crystal, method, Ev(film) - Ev(substrate) [eV]
Lu2O3 (100)/GaAs (110) heterojunction, ML-r²SCAN+rVV10 with HSE06 band edges, -2.68